Properties predicted by machine learning for real and hypothetical materials

With ML-r²SCAN+rVV10 with HSE06 band edges, we obtain for O on the Se site (OSe) in tin selenohypodiphosphate [P21/c] (in the growth that favours it most) (remark: further charges may be stable) a formation energy ΔEf with the Fermi level at the center of the bandgap of 0.48 eV.
With ML-r²SCAN with HSE06 band edges, we obtain for substitutional B (BC) in carbon [Immm] (in the growth that favours it most) (remark: further charges may be stable) a formation energy ΔEf with the Fermi level at the center of the bandgap of 0.66 eV.
Calculations on Sm on the Ca site (SmCa) in BiCa2F [P21/c] (in the growth that favours it most) with ML-r²SCAN+rVV10 with HSE06 band edges (remark: further charges may be stable) yield a formation energy ΔEf with the Fermi level at the center of the bandgap of 0.34 eV.
Calculations on N on the Se site (NSe) in As2CsSe3 [Pnma] (in the growth that favours it most) with ML-r²SCAN+rVV10 with HSE06 band edges (remark: further charges may be stable) yield a formation energy ΔEf with the Fermi level at the center of the bandgap of 2.39 eV.
Calculations on Li on Mg's site in BaMgAsF [P4/nmm] (in the growth that favours it most) with ML-r²SCAN with HSE06 band edges (remark: further charges may be stable) yield a formation energy ΔEf with the Fermi level at the center of the bandgap of -0.03 eV.
Calculations on Sn on the Bi site (SnBi) in BiSbSe3 [Pnma] (in the growth that favours it most) with ML-r²SCAN+rVV10 with HSE06 band edges (remark: further charges may be stable) yield a formation energy ΔEf with the Fermi level at the center of the bandgap of 0.31 eV.
With ML-r²SCAN+rVV10 with HSE06 band edges, we obtain for Se on the Mn site (SeMn) in Hf3Mn2Se8 [I-42m] (in the growth that favours it most) (remark: further charges may be stable) a formation energy ΔEf with the Fermi level at the center of the bandgap of 1.30 eV.
Calculations on Al on Zr's site in Ba3ZrO5 [P4/nmm] with an ML model of the study of a defect (r²SCAN, against HSE06's band edges) (remark: further charges may be stable) yield a defect formation energy E_f (EF at midgap, most favorable chemical potentials) of -0.04 eV.